Estimates, from a fitted model

Columns: ML-estimated volume per atom [Å^3]; ML-estimated thermal expansion coefficient [10⁻⁶/K]
FeS4Nb2 17.03 12.1
KSmTe2 36.3 18.5
LaZn2Si2 18.92 14.1
H10ReTi2Os3F2O 8.87 14.0
CrPb2Se2ClO7F 16.04 15.6
Li2GaCu (No. 216) 13.84 24.5
K2Sn2H4NF7 14.57 29.1
Er3ClN 20.8 12.1
KTaH2SeO7 13.50 22.7
NiTiIr2 13.52 8.9
YbPbAu4 20.1 16.8
As2Se0.6S2.4 24.3 25.9
Ce3FeH2O2 15.71 12.9
Ca3Al2Si4O14 10.38 6.9
Cr6Pd7Al16 14.82 12.2
Sr6Ni9Te5O30 12.56 11.5
Y3Li4Ge4 19.00 16.6
BaPrGe2Se6 27.5 13.3
Ho2KB8O16 10.81 11.5
GdMoS4I 26.2 14.9
Na3LaP2O8 12.70 14.8
ZrTe1.9Mo0.1H2CO8 13.16 17.0
CsRb2BiP2F16 16.88 28.2
Cu3Er2S5Tl 20.2 12.3